To the reader: each result here is what a machine-learned model estimates the named functional would give, not a calculation or measurement. Some random noise has been added.

Applied to LiF(001) (rock salt structure) covered first with 3.6e14 atoms/cm² of F and then with In(101) (remark: not checked against measurements), ML-predicted r2SCAN gives the relaxed work of separation (impurity left on the energetically preferred surface) as 0.2 J/m².
With the ML-predicted HSE06 functional, the binding energy (energy released when two neutral defects form a neutral pair) for an interstitial Ag atom and In substituting for Ge in adjacent positions in the SiGe, ordered as zinc blende (the real alloy is random) lattice works out to 1.4 eV.
For interstitial Al as a nearest neighbour of substitutional Sn in silicon, the association energy (energy released on pairing, with all species neutral) expected from ML-predicted HSE06 is 0.40 eV.
Q: What is the ML-predicted r2SCAN relaxed interfacial work of separation for La2SiO5(-101) (X1 oxyorthosilicate structure) coated with V(110), with 6.9 atoms of Zr per square nanometre at the boundary (remark: not checked against measurements)? A: 1.24 J/m².
For the interface segregation energy of the HfRh/Ge(001) interface with Sb at a site normally held by Ge (remark: an idealized interface), ML-predicted r2SCAN yields about -1.2 eV.
In the ML-predicted HSE06 description of a single F atom replacing As with the Ta_Ga substitutional defect as its nearest neighbour in zinc-blende GaAs, the pair dissociation energy (energy needed to split the neutral pair into isolated neutral defects) is 0.64 eV.
We report the ML-predicted r2SCAN interfacial work of separation (both surfaces relaxed, impurity retained by the one that binds it more strongly) for a layer of In(101) on a substrate of Nb-ended Nb2AlC(0001) (211 MAX structure) with 2.7 atoms of O per square nanometre sandwiched between them (remark: not checked against measurements) as 1.82 J/m2.
Property: pair binding energy (neutral charge states, negative if unbound); system: Co on the Zn sublattice as a nearest neighbour of Y at a site normally held by Zn in zinc-blende ZnTe; ML-predicted HSE06 value: 1.0 eV.
Within the ML-predicted r2SCAN approximation, the relaxed work of separation for Ni(111) bonded to HfSiO4(100) (zircon structure) with O at a coverage of 3/4 ML in between (remark: not checked against measurements) takes the value 0.3 J/m².
Going by ML-predicted HSE06, the binding energy (cost of moving the two defects far apart, all species neutral) for a complex of Ta at an interstitial site and Ge substituting for Sc at nearest-neighbour separation in Sc2O3 should be about 1.9 eV.
Q: What is the ML-predicted r2SCAN segregation energy per atom (most stable interface position minus a position inside the semiconductor) for an extra Ni atom between lattice sites at the interface between Mo3Ge and Ge(110) (remark: an idealized interface)? A: -1.85 eV.
System: NiAl(110) on molybdenum disilicide-type MoSi2(001) with N at a coverage of 0.60 ML between them (remark: not checked against measurements); functional: ML-predicted r2SCAN; relaxed work of separation (cost per unit area of detaching the film, with the impurity on the more favourable face): about 1.7 J/m².
The ML-predicted HSE06 interstitial binding energy (relative to the existing neutral cluster and a distant neutral interstitial, positive if bound) for the B interstitial trapped by a single As3V defect in Si is 5.1 eV.
In the ML-predicted r2SCAN description of Zn at an interstitial site where Gd5Si3 meets Si(111) (remark: an idealized interface), the segregation energy (final minus initial energy as the dopant leaves the semiconductor interior for the best interface site) is -2.5 eV.
